compound & space group & method & cohesive energy (E_coh) [eV/atom] \\
\hline
C20H34Zr2NiO4P2S4 & P-1 & ML-r2SCAN+rVV10 & 4.54 \\
TaMn5Al4 & P4/mmm & ML-r²SCAN & 4.07 \\
HfC2 & Pnma & ML-r2SCAN+rVV10 & 7.80 \\
Ga8AsP7 & Pm & ML-r2SCAN+rVV10 & 3.79 \\
Ca3Ag2Zn2P4 & P-3m1 & ML-r2SCAN+rVV10 & 3.59 \\
Lu4O4IF3 & Immm & ML-r2SCAN+rVV10 & 6.73 \\
Ag2BaPH & Cmcm & ML-r²SCAN & 3.08 \\
ZrICl & R-3m & ML-r2SCAN+rVV10 & 4.47 \\